* MnFeF6 [C2/c], (112) surface, from the bulk band edges: ML-r2SCAN+U ionization potential 8.60 eV
* Gd3Sc2Al3O12 [Ia-3d]: ML-DFT-r2SCAN static dielectric constant 14.2
* arsenic [I41/amd, tetragonal], dilute Zr dopant: ML-DFT-r2SCAN heat of solution from its element -1.38 eV
* Si4C2ON2 [Pnma]: ML-DFT-r2SCAN hole mass 1.09 m_e
* Zn2Al2Te5 [C2]: ML-r2SCAN+rVV10 hole mass 0.65 m_e
* Ag2AsSe3 [P21/c], (112) surface: ML-r2SCAN+rVV10 ionization potential 5.29 eV
* MoPd2Cu [P4/mmm, tetragonal]: ML-DFT-r2SCAN plasma frequency 6.00 eV
* ZnPt2RhO6 [Cmmm, orthorhombic], (221) slab: ML-DFT-PBEsol surface energy 1.42 J/m2